## W(110) on ZrO2(101) (tetragonal zirconia structure)
ML-r²SCAN+rVV10 with HSE06 band edges results
electron barrier height: 1.65 eV

## Ra-Zn-Bi compound RaZnBi2 (I4/mmm, #139)
ML-r²SCAN+rVV10 results
E_f: -0.58 eV/atom